amorphous Ni48Ta24Zr12P16
functional: ML-r²SCAN
remark: a learned potential made the glass; the modulus is about 15% above a fully relaxed glass's
Young's modulus: 149 GPa